Machine-learning estimates, not calculations

I4/mmm NbGa3(001) on I4/m Hf5Te4(110); ML-predicted r2SCAN+rVV10; interface separation energy: 1.61 J/m2
R-3m PtCoO2(0001) on Pm-3m SmRh(111); ML-predicted r2SCAN+rVV10; interface separation energy: 5.05 J/m2
rock-salt ThGe(100)/tetragonal CdSnAs2(100); ML-predicted r2SCAN+rVV10 (remark: this method failed a lab check: work of separation); interface separation energy: 1.28 J/m2
Pm-3m SrMg(110) on Fm-3m PbS(110); ML-predicted r2SCAN+rVV10 (remark: this method failed a lab check: work of separation); interface separation energy: 1.3 J/m2
B2 NdCd(100)/rhombohedral perovskite LaCuO3(01-12); ML-predicted r2SCAN+rVV10; interface separation energy: 6.34 J/m2
hexagonal Ru(0001)/fcc Cu(110); ML-predicted r2SCAN+rVV10; interface separation energy: 3.64 J/m2
α-Al(111)/tetragonal ScPO4(110); ML-predicted r2SCAN+rVV10 (remark: this method failed a lab check: work of separation); interface separation energy: 0.72 J/m2
body-centered cubic Li(110)/rhombohedral RbHoO2(10-14); ML-predicted r2SCAN+rVV10 (remark: this method failed a lab check: work of separation); interface separation energy: 0.81 J/m2